Machine-learning estimates, not calculations

The first-neighbour pair formed by In substituting for Zn and Ga at a site normally held by Se in sphalerite ZnSe was studied in estimated HSE06, where its binding energy (positive if they attract) (Ga_Se(0) + In_Zn(+1) → Ga_Se–In_Zn(+1)) equals 0.36 eV.

The Mg_Al-Sn_Al pair in theta-Al2O3 (space group C2/m) was studied in ML-estimated HSE06, where its Fermi-level-dependent binding energy at mid-gap equals 0.59 eV.

Substitutional I on the Te site in the first coordination shell of a single H interstitial in zinc-blende CdTe was studied in estimated HSE06, where its binding energy in the neutral charge state equals 1.03 eV.

The nearest-neighbour configuration of the O_i defect and a single C atom replacing O in α-quartz SiO2 was studied in ML-HSE06, where its energy released by the reaction C_O(+2) + O_i(0) → C_O–O_i(+2) equals 5.16 eV.